Output of a DFT surrogate for known or invented materials.

When a Sn-for-In substitution (Sn_In) in orthorhombic ScInS3 [Cmc21, No. 36] is calculated with ML-r²SCAN+rVV10 with HSE06 band edges (remark: further charges may be stable), the donor ionization energy (1+/0) is 0.83 eV.